Sr0.5Pb0.5Zr0.25Ti0.75O3/BaZr0.5Sn0.5O3 heterojunction, strained to SrSnO3 (001) by an ML model of a dielectric-dependent hybrid + spin-orbit coupling (remark: this method failed a lab check) → CBO (BaZr0.5Sn0.5O3 − Sr0.5Pb0.5Zr0.25Ti0.75O3) 2.7 eV
β-Al1.25Ga0.75O3/β-Ga2O3 heterojunction, strained to β-Lu2O3 (010) by an ML model of a dielectric-dependent hybrid + spin-orbit coupling (remark: this method failed a lab check) → CBO (β-Ga2O3 − β-Al1.25Ga0.75O3) -1.2 eV
CaZr0.25Ti0.75O3/SrHf0.25Sn0.75O3 on SrTiO3(001) by an ML model of a dielectric-dependent hybrid + spin-orbit coupling (remark: this method failed a lab check) → CBO (SrHf0.25Sn0.75O3 − CaZr0.25Ti0.75O3) 1.0 eV
β-Ga2O3/β-Al0.75In0.5Ga0.75O3 heterojunction, strained to β-AlIn0.25Ga0.75O3 (−201) by an ML model of a dielectric-dependent hybrid + spin-orbit coupling (remark: this method failed a lab check) → CBO (β-Al0.75In0.5Ga0.75O3 − β-Ga2O3) 0.2 eV
PbTiO3/BiScO3 heterojunction, strained to GdScO3 (001) by an ML model of a dielectric-dependent hybrid + spin-orbit coupling (remark: this method failed a lab check) → CBO (BiScO3 − PbTiO3) 1.0 eV
K0.5Ag0.5Ta0.5Nb0.5O3/Ba0.5Ca0.5SnO3 heterojunction, strained to NdGaO3 (001) by an ML model of a dielectric-dependent hybrid + spin-orbit coupling (remark: this method failed a lab check) → CBO (Ba0.5Ca0.5SnO3 − K0.5Ag0.5Ta0.5Nb0.5O3) 0.6 eV
PuAlO3/Ba0.5Sr0.5HfO3 heterojunction, strained to La0.5Bi0.5LuO3 (001) by an ML model of a dielectric-dependent hybrid + spin-orbit coupling (remark: this method failed a lab check) → CBO (Ba0.5Sr0.5HfO3 − PuAlO3) 1.1 eV
β-Al0.75In0.25GaO3/β-Al1.25Ga0.75O3 heterojunction, strained to β-Al0.5Ga1.5O3 (001) by an ML model of a dielectric-dependent hybrid + spin-orbit coupling (remark: this method failed a lab check) → CBO (β-Al1.25Ga0.75O3 − β-Al0.75In0.25GaO3) 0.7 eV
AgNbO3/LaGaO3 heterojunction, strained to GdScO3 (001) by an ML model of a dielectric-dependent hybrid + spin-orbit coupling (remark: this method failed a lab check) → CBO (LaGaO3 − AgNbO3) 2.5 eV
KNbO3/SrZr0.75Hf0.25O3 on SrGeO3(001) by an ML model of a dielectric-dependent hybrid + spin-orbit coupling (remark: this method failed a lab check) → CBO (SrZr0.75Hf0.25O3 − KNbO3) 2.6 eV
CaSn0.5Ti0.5O3/AgNbO3 on SrTiO3(001) by an ML model of a dielectric-dependent hybrid + spin-orbit coupling (remark: this method failed a lab check) → CBO (AgNbO3 − CaSn0.5Ti0.5O3) -1.8 eV
PbHf0.75Sn0.25O3/PbZrO3 heterojunction, strained to PbHfO3 (001) by an ML model of a dielectric-dependent hybrid + spin-orbit coupling (remark: this method failed a lab check) → CBO (PbZrO3 − PbHf0.75Sn0.25O3) 0.1 eV
β-Al1.25In0.25Ga0.5O3/β-In0.5Ga1.5O3 heterojunction, strained to β-Ga2O3 (010) by an ML model of a dielectric-dependent hybrid + spin-orbit coupling (remark: this method failed a lab check) → CBO (β-In0.5Ga1.5O3 − β-Al1.25In0.25Ga0.5O3) -1.2 eV
LaAlO3/SrTi0.25Ge0.75O3 heterojunction, strained to LaAl0.75Sc0.25O3 (001) by an ML model of a dielectric-dependent hybrid + spin-orbit coupling (remark: this method failed a lab check) → CBO (SrTi0.25Ge0.75O3 − LaAlO3) -1.1 eV
LaScO3/BaHf0.25Ge0.75O3 heterojunction, strained to BaTiO3 (001) by an ML model of a dielectric-dependent hybrid + spin-orbit coupling (remark: this method failed a lab check) → CBO (BaHf0.25Ge0.75O3 − LaScO3) -2.8 eV
KTa0.5Nb0.5O3/BaSn0.5Ge0.5O3 heterojunction, strained to SrTiO3 (001) by an ML model of a dielectric-dependent hybrid + spin-orbit coupling (remark: this method failed a lab check) → CBO (BaSn0.5Ge0.5O3 − KTa0.5Nb0.5O3) -1.3 eV